Q: What does ML-DFT-r2SCAN give for Co$_{14}$Fe$_{5}$Ti$_{8}$Ge$_{9}$B$_{2}$ (space group #140)?
A: The free-carrier plasma frequency is 1.57 eV.

Q: What does ML-DFT-r2SCAN give for BiNiTe (space group Pmn21)?
A: The free-carrier plasma frequency is 4.25 eV.

Q: What does ML-DFT-r2SCAN give for Ga$_{2}$RhPd$_{7}$ (space group #193)?
A: The free-carrier plasma frequency is 3.45 eV.

Q: What does ML-DFT-r2SCAN give for SnPd$_{2}$Ba$_{2}$P (space group #187)?
A: The free-carrier plasma frequency is 3.88 eV.

Task: estimate the ML-DFT-r2SCAN result for MnOs$_{2}$Pt$_{9}$ (space group #215).
Answer: free-carrier plasma frequency 3.68 eV

Q: What does ML-DFT-r2SCAN give for CuRh$_{2}$Ni (space group #123)?
A: The free-carrier plasma frequency is 6.09 eV.

Task: estimate the ML-DFT-r2SCAN result for Ga$_{2}$AgBa$_{8}$ (space group #12).
Answer: free-carrier plasma frequency 1.32 eV

Q: What does ML-DFT-r2SCAN give for AlNiV$_{2}$ (space group #123)?
A: The free-carrier plasma frequency is 3.84 eV.

Q: What does ML-DFT-r2SCAN give for Au$_{28}$Pd$_{28}$Cd$_{7}$AlZr$_{5}$ (space group #6)?
A: The free-carrier plasma frequency is 3.42 eV.

Task: estimate the ML-DFT-r2SCAN result for Co$_{3}$In$_{12}$AlMg$_{2}$ (space group #156).
Answer: free-carrier plasma frequency 3.30 eV

Task: estimate the ML-DFT-r2SCAN result for Ga$_{8}$Co$_{2}$Pd$_{3}$ (space group #59).
Answer: free-carrier plasma frequency 4.10 eV

Task: estimate the ML-DFT-r2SCAN result for V$_{4}$CuSe$_{8}$ (space group #12).
Answer: free-carrier plasma frequency 1.35 eV

Task: estimate the ML-DFT-r2SCAN result for HfCd6NiS3O3 (space group R3m).
Answer: free-carrier plasma frequency 1.73 eV

Task: estimate the ML-DFT-r2SCAN result for NiZrIr$_{2}$ (space group #63).
Answer: free-carrier plasma frequency 3.95 eV

Q: What does ML-DFT-r2SCAN give for Rh$_{5}$Pt$_{5}$Cr$_{6}$ (space group #64)?
A: The free-carrier plasma frequency is 3.05 eV.

Q: What does ML-DFT-r2SCAN give for Sc6AsN2Sb3 (space group C2/m)?
A: The free-carrier plasma frequency is 2.76 eV.

Task: estimate the ML-DFT-r2SCAN result for NbLaSb (space group #139).
Answer: free-carrier plasma frequency 3.02 eV

Task: estimate the ML-DFT-r2SCAN result for MoZnIn$_{2}$Ca (space group #119).
Answer: free-carrier plasma frequency 3.19 eV

Task: estimate the ML-DFT-r2SCAN result for Au$_{5}$Sr$_{2}$Si$_{3}$ (space group #72).
Answer: free-carrier plasma frequency 3.50 eV

Task: estimate the ML-r²SCAN, from the Fermi surface result for Au$_{3}$Nb (space group #59).
Answer: mean plasma frequency 3.65 eV

Task: estimate the ML-DFT-r2SCAN result for SnRu$_{3}$Sc$_{2}$ (space group #164).
Answer: free-carrier plasma frequency 4.41 eV

Task: estimate the ML-DFT-r2SCAN result for MgSr$_{4}$Ba$_{3}$ (space group #123).
Answer: free-carrier plasma frequency 1.87 eV

Q: What does ML-DFT-r2SCAN give for Rh$_{3}$MgCs$_{2}$F$_{12}$ (space group #166)?
A: The free-carrier plasma frequency is 0.72 eV.

Q: What does ML-DFT-r2SCAN give for MgPtCu14 (space group Amm2)?
A: The free-carrier plasma frequency is 6.13 eV.